Neural-network predictions for known or invented materials:

ML-r²SCAN+rVV10 shifted to the HSE06 gap gives Si14H18SO [Amm2] a birefringence at 589 nm of 0.138.
ML-r²SCAN shifted to the HSE06 gap gives Bi4Cs3Nb2O24Rb3V4 [Cc] a birefringence at 589 nm of 0.035.
ML-r²SCAN+U shifted to the HSE06 gap predicts that NbO6SiZn2 [P21/c] has a birefringence at 589 nm of 0.42.
ML-r²SCAN+rVV10 shifted to the HSE06 gap gives C3H2Cl3N3 [P21/c] a birefringence at 589 nm of 0.33.
ML-r²SCAN shifted to the HSE06 gap + spin-orbit coupling predicts that Ba2AuO2Br [R-3m] has a birefringence at 589 nm of 0.064.
ML-r²SCAN+rVV10 shifted to the HSE06 gap gives Ca2InS5Sc [Cmc21] a birefringence at 589 nm of 0.063.
ML-r²SCAN+U shifted to the HSE06 gap gives CdCoF6Li [Pc] a birefringence at 589 nm of 0.054.
ML-r²SCAN+rVV10 shifted to the HSE06 gap gives CClF4O [I4cm] a birefringence at 589 nm of 0.31.